crystal, theory, remark, result
crystalline Cr3Al on amorphous Al2O3, ML-r2SCAN meta-GGA, a learned potential made the glass, work of separation with slabs frozen at the interface geometry 2.28 J/m^2
AlAs (110) covered by CoPt (001), ML-r2SCAN+rVV10 with HSE06 band edges, this method failed a lab check, n-type SBH 0.83 eV